Predictions of a model fitted to DFT for materials that may not exist (not calculations):

With ML-HSE06, we obtain for KZnGa3Re2P12 [P3m1] an estimated band-gap energy of 1.00 eV.
Calculations on BaFeBi4AsAu5 [Cmcm] with ML-HSE06 yield an estimated band-gap energy of 0.00 eV.
With ML-HSE06, we obtain for CuHgGaTe3 [P2221] an estimated band-gap energy of 0.77 eV.
Calculations on TlBiI4 [Pnma] with ML-HSE06 yield an estimated band-gap energy of 2.68 eV.
Calculations on Mg6CuMo3O7 [Pm-3m] with ML-HSE06 yield an estimated band-gap energy of 0.00 eV.
Calculations on Ca3UN4 [P2/c] with ML-GW (G₀W₀@r²SCAN) yield an estimated band-gap energy of 2.71 eV.
With ML-HSE06, we obtain for Ta2WO4P2 [P3m1] an estimated band-gap energy of 0.31 eV.
With ML-HSE06, we obtain for K2AgNbS4 [Fddd] an estimated band-gap energy of 3.06 eV.
With ML-HSE06, we obtain for Ti7SnNb4O26 [I4/mmm] an estimated band-gap energy of 3.10 eV.
With ML-HSE06, we obtain for NiZrSe5 [P1] an estimated band-gap energy of 0.43 eV.
Calculations on NaBaEuSi3O9 [P212121] with ML-HSE06 yield an estimated band-gap energy of 3.89 eV.
Calculations on Li2Mo3Se4 [P-1] with ML-HSE06 yield an estimated band-gap energy of 1.91 eV.